ML-r2SCAN with HSE06 band edges predicts that Pm on the Y site (PmY) in Na2Y2O(BO3)2 [P21/c] (remark: further charges may be stable; 4f levels left out) has a transition level ε(0/-) measured from the VBM of 5.90 eV.
ML-HSE06 gives an Y antisite on the In site (YIn) in YIn3O6 [P-31m] (remark: further charges may be stable) a transition level ε(0/-) measured from the VBM of 3.94 eV.